Within ML-r2SCAN, Ti2FeMo2 (space group C2) is found to have an E$_{f}$ of -0.07 eV atom⁻¹.
Within ML-r²SCAN+rVV10, cubic SrF$_{2}$(111) grown on rhombohedral NaLuS$_{2}$(10-14), lattice match 3 (remark: this method failed a lab check) is found to have a work of separation (WoS) of 0.72 J/m².
Au(001) on BaWO4(001) (scheelite structure) was studied in ML-r²SCAN+rVV10 (remark: this method failed a lab check), where its interfacial cleavage energy equals 0.50 J/m².
Ni2SiO4 (space group Fd-3m) was studied in ML-r²SCAN+U, where its average linear thermal expansivity at room temperature equals 5.7 ppm/°C.
a-ZrO$_{2}$ with a CrGa metal gate was studied in ML-r2SCAN (remark: a learned potential made the glass; this method failed a lab check), where its effective workfunction Φ$_{eff}$ equals 4.03 eV.
Within ML-r²SCAN+rVV10, melt-quenched amorphous SiMgCaON (22.4 at.% Si, 15.6 at.% Mg, 4.2 at.% Ca, 43.9 at.% O and 13.9 at.% N) (remark: a learned potential made the glass) is found to have a modulus of elasticity in tension of 116 GPa.
Within ML-r²SCANh, monoclinic ZnSeO$_{3}$·H$_{2}$O (space group P2$_{1}$/c) is found to have an ε(0) of 6.8.
Within ML-r2SCAN, monoclinic MoPd (space group P2$_{1}$/m) is found to have an estimated band gap E$_{g}$ of 0.00 eV.